SrBiO2Cl (space group Cmcm, No. 63), temp. 300 K; ML-r2SCAN; isotopically pure lattice thermal conductivity: 3 W/(m K)
Bi4Te6I2BrF2 (space group P-1, No. 2); ML-r2SCAN+rVV10; electron effective mass: 0.6 electron masses
a-Mg0.4Al0.32Si0.18Ti0.1O1.44; an ML model of a learned potential; density: 2.9 g/cm³
Pb2NiNpO8 (space group P-1, No. 2); ML-r2SCAN+U; formation energy: -1.7 eV per atom
a-Ba0.62Ta0.38O1.57; ML-r2SCAN (remark: a learned potential made the glass); static dielectric constant: 14
HgZn2Se3 (space group Cc, No. 9), mercury vacancy; ML-r2SCAN+rVV10 with HSE06 band edges (remark: further charges may be stable); transition level above valence band (0/-1): 0.3 eV
bilayer TaNi2S2; ML-r2SCAN+rVV10 (remark: this method failed a lab check); work of separation: 0.38 J/m²
Ba2Ni3F10 (space group Imma, No. 74); ML-HSE06; predicted band gap: 6.1 eV
Cr(SO4)F (space group P-1); ML-r2SCAN+rVV10; shear modulus: 47 GPa
Os4Zn13 (space group C2/m), Zn migration by the interstitial mechanism, path: the easiest; ML-r2SCAN on a learned potential's paths; migration barrier: 0.4 eV
VHf on amorphous ZrO2; ML-r2SCAN (remark: a learned potential made the glass); unrelaxed work of separation: 4.4 J/m²
SrGeTeO6 (space group P312, No. 149), fluorine on the oxygen site; ML-HSE06 (remark: further charges may be stable); transition level above valence band (0/-1): 3.9 eV
In0.75Al0.1875Ga0.0625As/In0.25Al0.75As on GaSb(110); ML-HSE06 + SOC (remark: this method failed a lab check); hole barrier from the first layer into the second: 0.1 eV
Cu2ZrAl (space group P1, No. 1); ML-r2SCAN, from the Fermi surface; mean plasma frequency: 2.7 eV
ScPtAg (space group P-62m), (20-21) surface; ML-r2SCAN; surface energy: 1.3 J/m²
Y2ScHfAs4 (space group P2/m, No. 10); ML-r2SCAN; shear modulus: 65 GPa